{"compound": "hexagonal Hf", "space_group": "P63/mmc", "system": "dilute Sn solute", "method": "ML-r²SCAN", "heat of solution ΔH_sol from the pure element [eV]": -0.83}
{"compound": "Pd", "space_group": "Fm-3m", "system": "dilute Te solute", "method": "ML-r²SCAN", "heat of solution ΔH_sol from the pure element [eV]": -0.84}
{"compound": "cubic W", "space_group": "Im-3m", "system": "dilute Y solute", "method": "ML-r²SCAN", "heat of solution ΔH_sol from the pure element [eV]": 2.49}
{"compound": "Ru", "space_group": "P63/mmc", "system": "dilute Ba solute", "method": "ML-r²SCAN", "heat of solution ΔH_sol from the pure element [eV]": 6.11}